Estimated by a model fitted to DFT

| Crystal | Functional | Remark | Result |
|---|---|---|---|
| FeP₂(101) (Pnnm) with a Pb(100) (Fm-3m) overlayer | surrogate r2SCAN+rVV10 | this method failed a lab check: work of separation | interface separation energy 1.3 J/m2 |
| Th₂N₂Te(101) (I4/mmm) with an Er(10-11) (P6₃/mmc) overlayer | surrogate r2SCAN+rVV10 | this method failed a lab check: work of separation | interface separation energy 1.7 J/m2 |
| Li(110) (Im-3m) with a TiRu(100) (Pm-3m) overlayer | surrogate r2SCAN+rVV10 | - | interface separation energy 2.6 J/m2 |
| Ni(111)–Ta-ended TaB₂(0001) interface | surrogate r2SCAN+rVV10 | this method has passed no lab check, and failed one on pairs that react | work of interfacial separation per unit area 5.3 J/m2 |
| P6/mmm BaAg5(10-10) on R-3m Bi2Te3(0001) | surrogate r2SCAN+rVV10 | this method failed a lab check: work of separation | interface separation energy 0.9 J/m2 |
| P6222 NbGe2(0001) on P-3m1 PtSe2(0001) | surrogate r2SCAN+rVV10 | - | interface separation energy 1 J/m2 |
| Fm-3m ErSb(100) on R-3m HgIn(10-14) | surrogate r2SCAN+rVV10 | - | interface separation energy 1 J/m2 |
| In(101)–W₂B(101) interface | surrogate r2SCAN+rVV10 | this method has passed no lab check, and failed one on pairs that react | work of interfacial separation per unit area 2.8 J/m2 |
| PbS(100) (Fm-3m) with a PbBrF(001) (P4/nmm) overlayer | surrogate r2SCAN+rVV10 | - | interface separation energy 0.4 J/m2 |
| Ta₂Ni(110) (I4/mcm) with a Ni₃Si(111) (Pm-3m) overlayer | surrogate r2SCAN+rVV10 | - | interface separation energy 5.4 J/m2 |
| Ti₈Se₃(20-1) (C2/m) with a Li(110) (Im-3m) overlayer | surrogate r2SCAN+rVV10 | - | interface separation energy 1.8 J/m2 |
| CaHBr(001) (P4/nmm) with a Zr₃Te(110) (I-4) overlayer | surrogate r2SCAN+rVV10 | this method failed a lab check: work of separation | interface separation energy 0.5 J/m2 |
| C2 Ni5Ge3(110) on I4/mcm Fe2B(101) | surrogate r2SCAN+rVV10 | - | interface separation energy 3.7 J/m2 |
| CuInSe₂(110) (I-42d) with a Rb₂Te(110) (Fm-3m) overlayer | surrogate r2SCAN+rVV10 | - | interface separation energy 0.6 J/m2 |
| BaBiO₃(10-1) (C2/m) with an AgGaSe₂(101) (I-42d) overlayer | surrogate r2SCAN+rVV10 | - | interface separation energy 1 J/m2 |
| CrB(010) (Cmcm) with a Ta(100) (Im-3m) overlayer | surrogate r2SCAN+rVV10 | - | interface separation energy 5.3 J/m2 |